Calculated results with some random noise added

[approximate HSE] o-HfO₂ in No. 29, titanium–yttrium complex (Ti_{Hf}–Y_{Hf}) (remark: the host may rearrange around Ti_Hf–Y_Hf(+1)): donor level (0/+1) above Ev = 0.76 eV
[approximate HSE] monoclinic ordered Hf₀.₅Zr₀.₅O₂ in No. 7, nitrogen–yttrium complex (N_{O}–Y_{Zr}), modeled as an ordered alloy (remark: the host may rearrange around N_O–Y_Zr(+4); N_O–Y_Zr(+4) may not be converged): transition level (+3/+4) above Ev = 1.24 eV
[approximate HSE] monoclinic ZrO₂, tantalum–hydrogen complex (Ta_{Zr}–Hᵢ): acceptor level (-1/0) above Ev = 4.66 eV
[approximate HSE] α-Al₂O₃ in No. 167, hafnium–zirconium complex (Hf_{Al}–Zr_{Al}): acceptor level (-1/0) above Ev = 7.12 eV